# Estimates from a network trained on simulations for known or invented materials

Crystal  Space group  Theory  Shear wave velocity [km/s]
Au3PtAgY  P-6m2  ML-r2SCAN meta-GGA  1.62
Mg3Zn8Al  R3m  ML-r2SCAN meta-GGA  2.16
Ir5W4Nb  P4/mmm  ML-r2SCAN meta-GGA  3.08
BeCd7Si2Te12  I-4  ML-r2SCAN meta-GGA  1.71